HfS₂ monolayer in contact with CuZn (110)
functional: ML-r2SCAN+rVV10 with HSE06 band edges
remark: this method failed a lab check
n-SBH: 0.28 eV

CoSn₂ on Ge (100)
functional: ML-r2SCAN with HSE06 band edges
remark: this method failed a lab check
n-SBH: 0.66 eV

NiAl (110)/YAlO₃ (001) (orthorhombic perovskite type)
functional: ML-r2SCAN+rVV10
remark: this method failed a lab check
reversible work per unit area to separate the interface into two free surfaces: 1.48 J m-2

a-HfO₂-La₂O₃-ZrO₂-Y₂O₃ (molar ratio 72:11.4:13.7:2.9)
functional: ML-r2SCAN+rVV10
remark: a learned potential made the glass
density: 8.08 g/cm3

amorphous Bi50Ga29Ta12Ba9 oxide
functional: ML-r2SCAN meta-GGA
remark: a learned potential made the glass
static dielectric constant ε0: 20.1

a-Se₄₂Y₃₅Ge₂₃
functional: ML-r2SCAN with HSE06's shift
remark: a learned potential made the glass; this method failed a lab check
predicted Tauc bandgap Eg: 1.89 eV

Zr3NbZn12 in P4/mmm
functional: ML-r2SCAN meta-GGA
ΔHf: -0.26 eV atom⁻¹

amorphous Al46Ti24Sc16Si14 oxide
functional: ML-HSE06 hybrid DFT
remark: a learned potential made the glass
predicted Eg including tail states: 4.52 eV

manganese copper palladium oxide (MnCu₃Pd₃O₈) in Fm-3m, no. 225
functional: ML-r2SCAN+U
bulk modulus B0: 174 GPa

C₁₁H₁₅ClBr₂O₃S in P-1, no. 2
functional: ML-r2SCAN+rVV10
CBM effective mass: 6.9 m₀

barium copper oxide (BaCu₂O₃) in Cmmm, no. 65, (010) surface
functional: ML-r2SCAN meta-GGA
surface energy σ: 0.73 J m-2

MgSiP₂ in I-42d, no. 122, substitutional Li on the Mg site, in the growth regime where the defect forms most readily
functional: ML-r2SCAN with HSE06 band edges
remark: further charges may be stable
energy of defect formation with the Fermi level at the gap centre: 0.71 eV

amorphous Si44Ti56
functional: ML-r2SCAN meta-GGA
remark: a learned potential made the glass; the modulus is about 15% above a fully relaxed glass's
Young's modulus: 158 GPa

WS₂ monolayer in contact with Ag (110)
functional: ML-r2SCAN+rVV10
unrelaxed W_sep: 0.70 J m-2

junction between β-AlGaO₃ and β-Al₀.₂₅In₀.₅Ga₁.₂₅O₃ on β-In₀.₂₅Ga₁.₇₅O₃(010)
functional: an ML model of a dielectric-dependent hybrid + SOC
remark: this method failed a lab check
electron barrier from the first layer into the second layer: -1.24 eV

Cu₃NiO(VO₄)₂ in P2₁/c, no. 14, neutral missing vanadium atom, at the V-rich extreme
functional: ML-r2SCAN+U
formation energy E_f: 11.07 eV

NbRh on Cd₂SeTe (110)
functional: ML-r2SCAN with HSE06 band edges
remark: this method failed a lab check
n-SBH: -0.22 eV

Hf₄PdAl intermetallic in I422, no. 97, neutral missing Hf atom, at the Hf-rich extreme
functional: ML-r2SCAN meta-GGA
formation energy E_f: 2.62 eV

KTa0.5Sb0.5O3/SrTiO3 on NdScO3(001)
functional: an ML model of a dielectric-dependent hybrid + SOC
remark: this method failed a lab check
hole barrier from the first layer into the second layer: -0.74 eV

SrScSi₄Ir₄ in I4/mmm, no. 139
functional: ML-r2SCAN, from the Fermi surface
average unscreened plasma frequency: 3.88 eV

YSi₂₃O₄₈ in C2, no. 5
functional: ML-HSE06 hybrid DFT
predicted VBM–CBM gap: 0.95 eV

RaHf₃BRhO₁₁ in P31m, no. 157
functional: ML-HSE06 hybrid DFT
predicted VBM–CBM gap: 1.69 eV

monolayer h-BN on Mg(0001)
functional: ML-r2SCAN+rVV10
unrelaxed W_sep: 0.19 J m-2

a-SiO₂-La₂O₃-Ta₂O₅ (molar ratio 81.7:13:5.3)
functional: ML-r2SCAN meta-GGA
remark: a learned potential made the glass
predicted Eg including tail states: 4.31 eV

Ag₂HgSiTeS₃ in P1, no. 1, (010) surface
functional: ML-r2SCAN meta-GGA
surface energy σ: 0.27 J m-2

Si₂OS₃ in Cmm2, no. 35
functional: ML-r2SCAN meta-GGA
G-modulus: 13.5 GPa

amorphous Se52Al48 oxide
functional: ML-HSE06 hybrid DFT
remark: a learned potential made the glass
predicted Eg including tail states: 4.63 eV

lithium strontium nitride (LiSrN) in P6₃/mmc, no. 194, (10-10) surface
functional: ML-r2SCAN meta-GGA
ionisation energy: 2.17 eV

Ra₂AsCl in I4₁/amd, no. 141, (100) surface
functional: ML-r2SCAN meta-GGA
ionisation energy: 2.90 eV

Pr₄Hf₂MnCuS₇ in Pmm2, no. 25
functional: ML-r2SCAN meta-GGA
bulk modulus B0: 93 GPa

VGe₂ on AlGaN₂ (0001)
functional: ML-r2SCAN meta-GGA
interfacial energy σ: 1.79 J m-2

Y9Mg7Zn9Ir4Rh3 in R-3m, (11-20) surface
functional: ML-r2SCAN meta-GGA
E_vac − EF: 3.29 eV